Neural-network predictions for possibly hypothetical materials (not first-principles results).

According to ML-r2SCAN+rVV10, As3Te8Se89 glass (at.%) (remark: a learned potential made the glass) has a Young's modulus of 12.3 GPa.
At the ML-r2SCAN+U level, the BaNi2As2O8(01-12) surface [No. 148] (from the bulk band edges) shows an ionization energy of 6.95 eV.
According to an ML model of a dielectric-dependent hybrid + SOC, β-Al1.25In0.5Ga0.25O3/β-Al0.75Ga1.25O3 on β-Ga2O3(001) (remark: this method failed a lab check) has a hole barrier from the first layer into the second of -0.05 eV.
At the ML-DFT (r2SCAN) level, GaO0.95N0.37 glass (remark: a learned potential made the glass) shows a static dielectric constant of 12.1.
According to ML-DFT (r2SCAN), the NdFeOSeS(0 0 1) surface [No. 12] (remark: 4f levels left out) has an ionization energy of 5.87 eV.
According to an ML model of the study of adsorption in HSE06+D4 (starting from r2SCAN's structures), the W3GaC(1 3 0) surface [No. 63] has an adsorption energy of Cl by HSE06+D4 of -1.77 eV.
At the ML-r2SCAN, quasi-harmonic to first order level, Y3O4F [C2/c] shows a mean linear thermal expansion at 300 K by r2SCAN of 7.6 10⁻⁶/K.
At the ML-DFT (r2SCAN) level, the a-SiO2/a-HfO2 heterostructure with a ternary oxide interlayer of 75 cation% Pm and 25 cation% Ti (remark: a learned potential made the glass; this method failed a lab check; the HfO2 is largely crystalline) shows a threshold shift of -0.407 V.
According to ML-DFT (r2SCAN), NaTi3O2P2 [R-3m] has an energy of formation of -1.97 eV/atom.
According to ML-r2SCAN+rVV10 with HSE06 band edges, the orthorhombic CaNb2O4(100)/monoclinic TiS3(001) heterojunction has a valence offset (film less substrate) of 0.44 eV.
At the ML-r2SCAN with hybrid band edges level, a film of amorphous La0.7Al0.3O1.5 on 1L MoS2 (remark: a learned potential made the glass; this method failed a lab check) shows an electron barrier of 3.65 eV.
At the ML-RPBE level, the (201) surface of NiSe2 [Pnma] shows an adsorption energy of O by RPBE of 1.91 eV.
At the ML-DFT (PBEsol) level, ScMo3N4 [Pm-3m] shows a phonon-limited resistivity at 300 K of 43.2 μΩ cm.
At the ML-DFT (r2SCAN) level, amorphous HfO2 with a Ta3Ni overlayer (remark: a learned potential made the glass) shows a unrelaxed work of separation of 3.27 J/m².
At the ML-r2SCAN+rVV10 with HSE06 band edges level, tetragonal Pt2Si(100) on tetragonal Sr2ZnN2(001) (remark: this method failed a lab check) shows an electron barrier of 1.24 eV.
At the ML-DFT (r2SCAN) level, glassy Co71Ni11B18 (at.%) (remark: a learned potential made the glass; the modulus is about 15% above a fully relaxed glass's) shows a Young's modulus of 168 GPa.
At the ML-r2SCAN+rVV10 level, Pd2BiPo [P-6m2] shows a bulk modulus of 105 GPa.
At the ML-DFT (r2SCAN) level, HfZrCoSb [No. 156] shows a shear modulus of 69 GPa.
According to ML-r2SCAN+rVV10 with HSE06 band edges, a Ni(111) contact to 1L GaTe (remark: this method failed a lab check) has an electron barrier of 0.70 eV.
According to ML-r2SCAN+rVV10 with HSE06 band edges, Pm-3m ScAl3(100) on Pnnm RuAs2(101) (remark: this method failed a lab check) has an electron barrier of 0.44 eV.
At the ML-DFT (r2SCAN) level, strontium orthogermanate [No. 138] shows an estimated band gap of 3.82 eV.
According to ML-r2SCAN+rVV10, orthorhombic Co2Si(001)/orthorhombic Ta3N5(001) (remark: this method failed a lab check) has a work of separation of 2.59 J/m².
According to ML-r2SCAN+rVV10, CaY2HfSe6 [No. 146] (remark: without LO-TO splitting) has a top optical phonon of 236 cm-1.
According to ML-DFT (r2SCAN), La2InZn [P4/mmm] has an energy of formation of -0.49 eV/atom.
According to ML-DFT (r2SCAN), MgV2Mo2S8 [No. 44] has an estimated band gap of 0.36 eV.
According to ML-r2SCAN+rVV10 with HSE06 band edges, the cubic SnTe(100)/trigonal HfS2(0001) heterojunction, coincidence cell 2 has a valence offset (film less substrate) of 1.84 eV.
According to ML-r2SCAN+rVV10, an In(101) contact to 1L HfSe2 has a unrelaxed work of separation of 0.48 J/m².
According to ML-DFT (r2SCAN), Mo2N on GaN(0001) has an interface energy of 1.32 J/m².
At the ML-DFT (r2SCAN) level, Mg2Ni2SnGe [P-4m2] shows a shear modulus of 42.9 GPa.
At the ML-HSE06 + SOC level, In0.1875Al0.8125As0.875Sb0.125/In0.1875Al0.8125As0.8125P0.1875 on In0.215Ga0.785As(001) (remark: this method failed a lab check) shows an electron barrier from the first layer into the second of -0.10 eV.
At the ML-r2SCAN+rVV10 with HSE06 band edges level, the trigonal PtS2(0001)/rhombohedral InSe(0001) heterojunction shows a valence offset (film less substrate) of -0.15 eV.
At the ML model of a dielectric-dependent hybrid + SOC level, the β-AlIn0.5Ga0.5O3/β-(In0.125Ga0.875)2O3 interface, coherently strained to (−201)-oriented β-Ga2O3 (remark: this method failed a lab check) shows a hole barrier from the first layer into the second of 0.08 eV.